# Values estimated by a neural network (not calculations)

Crystal  Symmetry  Method  Remark  Result
LaAlO₃/Na₀.₅Ag₀.₅TaO₃ heterostructure grown on BiAl₀.₂₅Sc₀.₇₅O₃(001)  -  an ML model of a dielectric-dependent hybrid+SOC  this method failed a lab check  VBM of the first layer relative to the second layer -0.40 eV
rhombohedral Y₆O₆Te₂ClF  #160  ML-r²SCAN+rVV10  -  enthalpy of formation -3.42 eV per atom
orthorhombic LaY₁₆V₃  #70  ML-DFT (r2SCAN)  -  B0 40.4 GPa
non-crystalline Ge₂₁.₅Nb₉Sc₁.₆O₆₇.₉  -  an ML model of a learned potential  -  mass density (ρ) 3.65 g/cm³